Task: estimate the ML-r2SCAN with HSE06 band edges result for an yttrium-on-thorium substitution in ThOSe in P4/nmm (in the growth environment that most promotes this defect) (remark: further charges may be stable).
Answer: formation energy with Fermi level at valence band top (charge 0) 0.73 eV

Q: What does ML-r2SCAN+rVV10 with HSE06 band edges give for Sn on In's site in InLa2Sb3 in Cc (in the growth that favours it most) (remark: further charges may be stable)?
A: The formation energy with Fermi level at valence band top (charge 0) is 0.44 eV.

Task: estimate the ML-r2SCAN+rVV10 with HSE06 band edges result for a mercury vacancy in HgZn2Te3 in Cmc21 (in the growth environment that most promotes this defect) (remark: further charges may be stable).
Answer: formation energy with Fermi level at valence band top (charge 0) 1.66 eV

Q: What does ML-r2SCAN with HSE06 band edges give for C on P's site in Ag2P3 in C2/m (in the growth that favours it most) (remark: further charges may be stable)?
A: The formation energy with Fermi level at valence band top (charge 0) is 2.60 eV.

Q: What does ML-r2SCAN with HSE06 band edges give for a sulfur-on-nitrogen substitution in Ba2ZnN2 in I4/mmm (in the growth environment that most promotes this defect) (remark: further charges may be stable)?
A: The formation energy with Fermi level at valence band top (charge 0) is 1.87 eV.

Task: estimate the ML-r2SCAN with HSE06 band edges result for gallium on the nickel site in Ga4NiO7 in Pmn21 (in the growth environment that most promotes this defect) (remark: further charges may be stable).
Answer: formation energy with Fermi level at valence band top (charge 0) 1.24 eV

Q: What does ML-r2SCAN with HSE06 band edges give for an oxygen-on-arsenic substitution in CdAs2 in I4122 (in the growth environment that most promotes this defect) (remark: further charges may be stable)?
A: The formation energy with Fermi level at valence band top (charge 0) is 2.00 eV.

Task: estimate the ML-r2SCAN with HSE06 band edges result for interstitial O in SrGa2Ge8Mo3O29 in Pmn21 (in the growth that favours it most) (remark: further charges may be stable).
Answer: formation energy with Fermi level at valence band top (charge 0) 2.87 eV

Task: estimate the ML-r2SCAN with HSE06 band edges result for a hydrogen interstitial defect in Al2SiO5 in Pnnm (in the growth environment that most promotes this defect) (remark: further charges may be stable).
Answer: formation energy with Fermi level at valence band top (charge 0) 3.11 eV

Q: What does ML-r2SCAN with HSE06 band edges give for a nitrogen-on-sulfur substitution in CaAgScS3 in P21/m (in the growth environment that most promotes this defect) (remark: further charges may be stable)?
A: The formation energy with Fermi level at valence band top (charge 0) is 2.94 eV.

Q: What does ML-r2SCAN with HSE06 band edges give for Se on Zn's site in CdZn2Se3 in Cc (in the growth that favours it most) (remark: further charges may be stable)?
A: The formation energy with Fermi level at valence band top (charge 0) is 1.83 eV.

Task: estimate the ML-r2SCAN+rVV10 with HSE06 band edges result for a tin-on-antimony substitution in ZnInSbS in R3m (in the growth environment that most promotes this defect) (remark: further charges may be stable).
Answer: formation energy with Fermi level at valence band top (charge 0) 0.75 eV

Q: What does ML-r2SCAN+rVV10 with HSE06 band edges give for an iron-on-magnesium substitution in SrMg2As2 in P-3m1 (in the growth environment that most promotes this defect) (remark: further charges may be stable)?
A: The formation energy with Fermi level at valence band top (charge 0) is 0.85 eV.

Q: What does ML-r2SCAN+rVV10 with HSE06 band edges give for a dysprosium-on-cadmium substitution in Cu2CdGeTeSe3 in Cm (in the growth environment that most promotes this defect) (remark: further charges may be stable)?
A: The formation energy with Fermi level at valence band top (charge 0) is 1.82 eV.

Q: What does ML-r2SCAN with HSE06 band edges give for a sulfur-on-nitrogen substitution in SrTiN2 in P4/nmm (in the growth environment that most promotes this defect) (remark: further charges may be stable)?
A: The formation energy with Fermi level at valence band top (charge 0) is 2.14 eV.

Q: What does ML-r2SCAN+rVV10 with HSE06 band edges give for O on Cl's site in NbSeCl3 in P2/c (in the growth that favours it most) (remark: further charges may be stable)?
A: The formation energy with Fermi level at valence band top (charge 0) is 1.31 eV.